Source of all values: a machine-learned model estimating the named method's output, not calculations or measurements. Some random noise has been added.

Question: For zinc on a host lattice site at the junction of TiAl2 and Si(001) (remark: an idealized interface), what is the dopant segregation energy (best interface site relative to the semiconductor interior, negative if the interface is preferred) in ML-estimated DFT-r2SCAN? Answer: -2.1 eV.
Result for the Li_i defect at the interface that Si(001) forms with YSb (remark: an idealized interface), ML-estimated DFT-r2SCAN level, energy of segregation (dopant at the optimal interface site minus dopant in the semiconductor): about -0.6 eV.
With ML-estimated DFT-r2SCAN, the dopant segregation energy for the hafnium interstitial at the Li (bcc)/Si(111) interface (remark: an idealized interface) is -0.7 eV.
According to ML-estimated DFT-r2SCAN, the segregation energy (final minus initial energy as the dopant leaves the semiconductor interior for the best interface site) for one fluorine atom in an interstitial position placed at the W-on-Si(111) interface (remark: an idealized interface) equals about -0.99 eV.
With ML-estimated DFT-r2SCAN, the solute segregation energy (energy with the dopant at its preferred interface site less that with it in the semiconductor) for a substitutional tellurium atom where WB (relaxed from COD 9008954) meets Si(110) (remark: an idealized interface) is -2.6 eV.
This section concerns the titanium interstitial at the junction of Ta2Ni and Ge(001) (remark: an idealized interface), whose best-site segregation energy (interface minus semiconductor interior) in ML-estimated DFT-r2SCAN is -2.58 eV.
ML-estimated DFT-r2SCAN | boron on the Si sublattice at the interface between TaRu and Si(111) (remark: an idealized interface) | interfacial segregation energy | about -0.93 eV
This section concerns the oxygen interstitial at the boundary between Si(110) and a film of Nb3Rh (remark: an idealized interface), whose bulk-to-interface segregation energy in ML-estimated DFT-r2SCAN is -1.1 eV.
Our ML-estimated DFT-r2SCAN estimate of the segregation energy (best interface site versus semiconductor bulk, negative values favour pile-up) for arsenic on the Si sublattice at the buried interface of TaN-covered SiGe(110) (remark: an idealized interface) is -1.81 eV.
The segregation energy (dopant energy at the best interface site minus that inside the semiconductor) that ML-estimated DFT-r2SCAN assigns to carbon at a site normally held by Si at the junction of a-Sn0.6Zn0.4O1.6 and Si(001) (remark: an idealized interface; a learned potential made the glass) is -0.9 eV.
Q: What is the ML-estimated DFT-r2SCAN dopant segregation energy (best interface site relative to the semiconductor interior, negative if the interface is preferred) for boron on a host lattice site at an interface site in the CoSi2/Si(111) stack (remark: an idealized interface)? A: 0.9 eV.
In this work, the segregation energy for the Te_Ge substitutional defect where Ti meets Ge(001) (remark: an idealized interface) at the ML-estimated DFT-r2SCAN level is -2.54 eV.
Note on an interstitial boron atom at the interface between Zn and Si(110) (remark: an idealized interface): interface segregation energy (lowest-energy interface site minus semiconductor bulk site) with ML-estimated DFT-r2SCAN is -2.8 eV.
The ML-estimated DFT-r2SCAN prediction for the segregation energy (negative when the best interface site is more stable than a site inside the semiconductor) of a single aluminum interstitial at the interface between Mo and Ge(111) (remark: an idealized interface) is -3.2 eV.
For reference, the ML-estimated DFT-r2SCAN segregation energy (energy change on moving the dopant from inside the semiconductor to its most stable interface site) for an interface between LaGe and SiGe(001) containing interstitial chromium (remark: an idealized interface) is about -1.9 eV.
The predicted segregation energy per dopant atom for interstitial carbon at the interface of Re on Si(001) (remark: an idealized interface), using ML-estimated DFT-r2SCAN, is -3.55 eV.
The solute segregation energy (energy with the dopant at its preferred interface site less that with it in the semiconductor) that ML-estimated DFT-r2SCAN assigns to one titanium atom in an interstitial position at the plane of contact between Ta2Co and Si(111) (remark: an idealized interface) is -2.7 eV.
